Estimated by a model fitted to DFT

[ML-HSE06] monoclinic HfO2, nearest-neighbor pair of Te on the O site and a Si atom occupying a Hf site: binding energy for Si_Hf(-2) + Te_O(0) → Si_Hf–Te_O(-2) = 1.64 eV
[surrogate HSE06] wurtzite ZnO (space group P63mc), substitutional Zr on the Zn site in the first coordination shell of a single Cu atom replacing Zn: binding energy of the +2 complex = 0.15 eV
[ML-estimated HSE06] monoclinic ZrO2, Ta on Zr's site next to Zr on O's site: binding energy of the complex formed via Ta_Zr(0) + Zr_O(-1) → Ta_Zr–Zr_O(-1) = 1.22 eV
[ML-predicted HSE06] zinc-blende GaAs, nearest-neighbour pair of Si on the Ga sublattice and substitutional Te on the As site: binding energy for all-neutral constituents = -0.25 eV
[estimated HSE06] bixbyite In2O3, Mo substituting for In paired with a Co atom at an interstitial site: complex binding energy for total charge +2 = -0.29 eV
[surrogate HSE06] CuAu-I ordered InGaAs2 (space group P-4m2), P-on-In substitution as a nearest neighbour of the Ni_i defect, an ordered alloy: binding energy of the pair in charge state 0 = 0.59 eV
[ML-HSE06] rutile GeO2 (space group P42/mnm), Ti atom occupying a Ge site beside a Ti atom occupying a Ge site: binding energy of the complex formed via Ti_Ge(0) + Ti_Ge(0) → Ti_Ge–Ti_Ge(0) = 0.09 eV
[ML-HSE06] bulk 2H-WSe2, complex of Na on the W sublattice and substitutional P on the Se site at nearest-neighbour separation: binding energy of the complex formed via Na_W(0) + P_Se(-1) → Na_W–P_Se(-1) = 0.64 eV
[surrogate HSE06] α-Al2O3, nearest-neighbour configuration of one Ga atom in place of a host Al atom and P substituting for O: binding energy (positive if they attract) (Ga_Al(0) + P_O(-1) → Ga_Al–P_O(-1)) = 0.56 eV
[ML-predicted HSE06] silicon, As on Si's site next to Ge on Si's site: neutral binding energy = -0.01 eV
[ML-estimated HSE06] zinc-blende InP, W at a site normally held by In directly beside one H atom in an interstitial position: binding energy evaluated at the conduction band's bottom = 1.06 eV
[ML-predicted HSE06] β-Ga2O3, complex of substitutional Se on the O sublattice and Sn at a Ga site: binding energy of the complex formed via Se_O(+4) + Sn_Ga(+1) → Se_O–Sn_Ga(+5) = -1.69 eV
[ML-estimated HSE06] 3C-SiC (space group F-43m), single P atom replacing Si and the Co_i defect on neighbouring sites: binding energy for all-neutral constituents = -0.41 eV
[estimated HSE06] 2H-MoS2 (space group P63/mmc), Nb_Mo substitution paired with substitutional Ti on the Mo sublattice: binding energy (attraction positive) for Nb_Mo(-1) + Ti_Mo(-1) → Nb_Mo–Ti_Mo(-2) = -0.49 eV
[estimated HSE06] wurtzite AlN, Be-on-Al substitution and the P_N substitutional defect side by side: binding energy (attraction positive) for Be_Al(0) + P_N(+1) → Be_Al–P_N(+1) = 1.98 eV
[ML-HSE06] zinc-blende SiGe (space group F-43m), P on Si's site next to interstitial Si, an ordered alloy: energy released by the reaction P_Si(+1) + Si_i(0) + e⁻ → P_Si–Si_i(0) = 0.62 eV